Estimated by a model fitted to DFT

Crystal & Theory & Remark & Result \\
\hline
CuPd(110) on ZrSi(210) (FeB structure) & ML-r2SCAN+rVV10 & this method has passed no lab check, and failed one on pairs that react & work of interfacial separation per unit area 3.44 J/m^2 \\
ZrPtGe (100)/cesium lead chloride (100) junction & ML-r2SCAN+rVV10 & this method failed a lab check: work of separation & interface separation energy 1.9 J/m^2 \\
manganese(II) fluoride (100)/beryllium silicon nitride (010) junction & ML-r2SCAN+rVV10 & - & interface separation energy 1.47 J/m^2 \\
calcium cyanamide (01-12)/silicon (110) junction & ML-r2SCAN+rVV10 & - & interface separation energy 1.19 J/m^2 \\
AlGaN2 (100) [wurtzite (11-20)]/Zn2PN3 (100) junction & ML-r2SCAN+rVV10 & - & interface separation energy 4.17 J/m^2 \\
PaIr3 (100)/germanium difluoride (011) junction & ML-r2SCAN+rVV10 & this method failed a lab check: work of separation & interface separation energy 2.24 J/m^2 \\
YZn (111)/PdHg (101) junction & ML-r2SCAN+rVV10 & - & interface separation energy 2.71 J/m^2 \\
interface between hafnium (0001) and indium tantalate (010) (wolframite type) & ML-r2SCAN+rVV10 & this method failed a lab check: a work of adhesion's change between two substrates & work of interfacial separation per unit area 3.33 J/m^2 \\